Learned estimates of DFT results (not calculations)

Calculations on the tetraberyllium boride/AlGaN₂ (0001) metal-semiconductor junction with ML-r2SCAN with HSE06 band edges (remark: this method failed a lab check) yield an n-type Schottky barrier height of 0.67 eV. With ML-r²SCAN, we obtain for trigonal Hf₂Ti₃N₄ [P-3m1] a plasma frequency of 3.64 eV. With ML-r2SCAN+rVV10, we obtain for Os(0001) on ZrO2(111) (baddeleyite structure) (remark: this method failed a lab check) a work of separation W_sep of 1.52 J m-2. With ML-r²SCAN, we obtain for C13H13NO2 [Cc] (at 300 K) a lattice thermal conductivity without isotope scattering of 1.40 W/m·K. Calculations on melt-quenched amorphous gallium bismuth oxide (Bi/(Ga+Bi) = 0.4) with ML-r2SCAN+rVV10 (remark: a learned potential made the glass) yield a gravimetric density of 6.76 g/cm³. Calculations on CuPd (110)/barium tungstate (101) (scheelite structure) with ML-r2SCAN+rVV10 with HSE06 band edges yield an n-type Schottky barrier height of 2.89 eV. With ML-r2SCAN+rVV10, we obtain for Fm-3m HoN(100) on R-3c Al2O3(01-12), fit 2 (remark: this method failed a lab check) a work of separation W_sep of 1.40 J m-2. With ML-r2SCAN+rVV10 with HSE06 band edges, we obtain for Pnma HfSi(110) on P-4m2 CdZnTe2(100) [zincblende (110)] (remark: this method failed a lab check) an n-type Schottky barrier height of 0.63 eV. Calculations on tetragonal AgCd₂GaS₄ [I-42m] with ML-r2SCAN+rVV10 yield a predicted band-gap energy of 1.43 eV. Calculations on tetragonal Ca₂Cu₃P₂Pd₁₀ [P4/mbm] with ML-r²SCAN yield a plasma frequency of 3.39 eV. With ML-r²SCAN, we obtain for melt-quenched amorphous Hf-Ti-Y-Zr-O-N (cation ratio Hf:Ti:Y:Zr = 59:18:12:11, N/(N+O) = 0.16) (remark: a learned potential made the glass) a low-frequency dielectric constant of 22.9. Calculations on aluminum (100) (Fm-3m) grown on AlInN₂ (100) (Pmc2₁) [wurtzite (11-20)] with ML-r2SCAN+rVV10 (remark: this method failed a lab check) yield a work of separation W_sep of 2.37 J m-2. With ML-r2SCAN+rVV10, we obtain for amorphous Cr89La11 oxide (remark: a learned potential made the glass) a formation energy per atom (E_form) of -2.21 eV/atom. Calculations on a dilute Zn solute in W [Im-3m] with ML-r²SCAN yield a solution energy E_sol (elemental solute reference) of 1.23 eV. With ML-r2SCAN+rVV10 with HSE06 band edges, we obtain for the PtCoO₂ (01-12) (R-3m)/gallium phosphide (110) (F-43m) interface (remark: this method failed a lab check) an n-type Schottky barrier height of 1.16 eV. Calculations on the point defect Naᵢ in ferroelectric orthorhombic hafnium(IV) oxide with an ML model of the study of a defect (r2SCAN, against HSE06's band edges) (remark: further charges may be stable) yield a mid-gap defect formation energy in the most favourable chemical-potential limit of 2.44 eV. With ML-r2SCAN+rVV10, we obtain for cubic Sr₃SbCl₃ [I4₁32] a bulk modulus K of 23.9 GPa. Calculations on orthorhombic MgFe₂O₆ [Amm2] with ML-r2SCAN+U (remark: without LO-TO splitting) yield an ω_max(Γ) of 855 cm⁻¹. With ML-r²SCAN, we obtain for orthorhombic Ca₄AuSn₈ [Pmm2] a predicted band-gap energy of 0.00 eV. With ML-r2SCAN+U+rVV10, we obtain for cubic Tl₅RuCl₈ [F-43m] an effective mass of a hole (m*h) of 6.2 mₑ. With ML-r2SCAN+rVV10, we obtain for Pb(111) on W2C(111) (ζ-Fe2N structure) (remark: this method failed a lab check) a work of separation W_sep of 2.00 J m-2. With ML-r²SCAN, we obtain for a monoclinic Be₂Re₂B₂₅Mo₁₂(110) slab [C2/m] a surface energy per unit area of 2.64 J m-2. With ML-r2SCAN with HSE06 band edges, we obtain for the niobium monosulfide/cadmium sulfide (10-10) metal-semiconductor junction (remark: this method failed a lab check) an n-type Schottky barrier height of 0.29 eV. With ML-HSE06+SOC, we obtain for a Ga₀.₄₃₇₅In₀.₅₆₂₅As/In₀.₁₂₅Al₀.₄₃₇₅Ga₀.₄₃₇₅P heterostructure, pseudomorphic on GaAs₀.₅₆₂₅Sb₀.₄₃₇₅(001) (remark: this method failed a lab check) a valence-band offset (first layer minus the second layer) of 0.39 eV.